# Learned estimates of DFT results for materials that may not exist

Calculations on La3NdSi4O5N6 in P213 with ML-r²SCAN yield a K0 of 126 GPa. Calculations on RbAgZnSe2 in Cmme with ML-r2SCAN+rVV10 yield a K0 of 28 GPa. Calculations on MnCr(BeO3)2 in R-3 with ML-r2SCAN+rVV10 yield a K0 of 227 GPa. With ML-r2SCAN+rVV10, we obtain for RbK2BiTe3 in P213 a K0 of 13 GPa. Calculations on La4Au2InB6 in R-3m with ML-r²SCAN yield a K0 of 94 GPa. Calculations on SeO3 in I23 with ML-r²SCAN yield a K0 of 20 GPa. Calculations on Sr6Y3In4Bi3Se25 in P-1 with ML-r²SCAN yield a K0 of 40 GPa. Calculations on CaCuF5 in C2/c with ML-r²SCAN yield a K0 of 76 GPa. Calculations on KReW2O8 in P-1 with ML-r2SCAN+U yield a K0 of 88 GPa. Calculations on Mg2IrGa in P63/mmc with ML-r²SCAN yield a K0 of 102 GPa. Calculations on Ca2Sc2SbPI2 in P4mm with ML-r2SCAN+rVV10 yield a K0 of 42 GPa. With ML-r²SCAN, we obtain for NbCoB4 in P6/mmm a K0 of 269 GPa. Calculations on Tl4Ag3F20 in P21/c with ML-r2SCAN+rVV10 yield a K0 of 40 GPa. With ML-r²SCAN, we obtain for Sc2ZrFe3Ge3 in P4/nmm a K0 of 115 GPa. With ML-r²SCAN, we obtain for LaAl2ReSiAg in F-43m a K0 of 108 GPa. With ML-r²SCAN, we obtain for Ru3Pd in P-4m2 a K0 of 292 GPa.